- LiGa(110)/lead sulfide (100) contact: ML-r2SCAN+rVV10 with HSE06 band edges (remark: this method failed a lab check) electron barrier -0.23 eV
- CsYCdSe3 in #63: ML-r²SCAN estimated band gap 2.68 eV
- B impurity in Ni at T = 900 K: ML-r²SCAN free energy of segregation to grain boundaries -1.58 eV
- Sr8SnS6 (100) in #33: ML-r²SCAN ionization energy 2.87 eV
- aluminum arsenide/Zn0.5625Cd0.4375S0.8125Te0.1875 interface, pseudomorphic on GaAs(001): ML-HSE06 with spin–orbit coupling (remark: this method failed a lab check) hole barrier from the first layer into the second 0.39 eV
- orthorhombic InTbSiO5 in Pmmm, In-on-Tb antisite defect: ML-r2SCAN with HSE06 band edges (remark: further charges may be stable; 4f levels left out) transition level above valence band (+1/0) 0.85 eV
- Nb4Mo3Mn in #123: ML-r²SCAN plasma frequency 5.41 eV
- TiRu(100) grown on strontium molybdate (001): ML-r2SCAN+rVV10 (remark: this method failed a lab check) work of separation 2.22 J/m²
- CaCdIn4Se4S4 in F-43m, Cd migration by the vacancy mechanism, charge: 1, path: the easiest: ML-r2SCAN on a learned potential's paths migration barrier 0.82 eV
- Sn(SeCl3)2 in #14, interstitial Cl (Cl_i), in the growth environment that most promotes this defect: ML-r2SCAN with HSE06 band edges (remark: further charges may be stable) formation energy with Fermi level in mid gap 1.09 eV
- β-Al1.25In0.25Ga0.5O3/β-(Al0.125Ga0.875)2O3 interface, pseudomorphic on β-Al0.5Ga1.5O3(001): an ML model of a dielectric-dependent hybrid with spin–orbit coupling (remark: this method failed a lab check) electron barrier from the first layer into the second -0.45 eV
- MnO3F in #36: ML-HSE06+D3 estimated band gap 2.72 eV